Values estimated by a neural network for real and hypothetical materials (not simulated directly).

| Crystal | Space group | Method | Result |
|---|---|---|---|
| WRh3 on InAs(110) | - | ML-r2SCAN meta-GGA | interfacial energy 0.81 J/m^2 |
| zirconium dihydride | I4/mmm, No. 139 | ML-PBEsol + spin-orbit coupling | bulk resistivity at room temperature 16.6 micro-ohm cm |